## Fm-3m NaBr(110) on Pm-3m SrTiO3(100)
ML-r2SCAN+rVV10 with HSE06 band edges results
valence offset (film less substrate): 0.63 eV

## cubic SnF$_3$ (100)/tetragonal SrWO$_4$ (001) interface
ML-r2SCAN+rVV10 with HSE06 band edges results
valence offset (film less substrate): 0.82 eV

## monoclinic BiSe$_2$ (10-1)/cubic Ca$_3$SnO (100) interface
ML-r2SCAN+rVV10 with HSE06 band edges results
valence offset (film less substrate): -1.40 eV

## Pa-3 MgTe2(100) on I-42d CuAlTe2(110)
ML-r2SCAN+rVV10 with HSE06 band edges results
valence offset (film less substrate): -0.39 eV

## rhombohedral CaCN$_2$ (11-20)/cubic ScPtSb (110) interface
ML-r2SCAN+rVV10 with HSE06 band edges results
valence offset (film less substrate): -2.94 eV

## I41/amd ScPO4(100) on R-3 BaSnF6(01-12)
ML-r2SCAN+rVV10 with HSE06 band edges results
valence offset (film less substrate): 2.25 eV

## trigonal HfS$_2$ (0001)/orthorhombic AgCu$_2$PS$_4$ (010) interface
ML-r2SCAN+rVV10 with HSE06 band edges results
valence offset (film less substrate): -0.81 eV

## hexagonal CaIn$_2$P$_2$ (10-10)/hexagonal BaAgSb (10-10) interface
ML-r2SCAN+rVV10 with HSE06 band edges results
valence offset (film less substrate): 0.09 eV

## P-3m1 SnS2(0001) on C2/c CaGa4O7(100)
ML-r2SCAN+rVV10 with HSE06 band edges results
valence offset (film less substrate): -0.18 eV

## I4/mcm AgAuF4(112) on Fm-3m HfO2(111)
ML-r2SCAN+rVV10 with HSE06 band edges results
valence offset (film less substrate): -0.13 eV

## P21/c Ag2SiS3(001) on P63mc ZnO(11-20)
ML-r2SCAN+rVV10 with HSE06 band edges results
valence offset (film less substrate): 0.91 eV

## tetragonal Ba$_2$HfS$_4$ (001)/tetragonal BaTiO$_3$ (100) interface
ML-r2SCAN+rVV10 with HSE06 band edges results
valence offset (film less substrate): 1.61 eV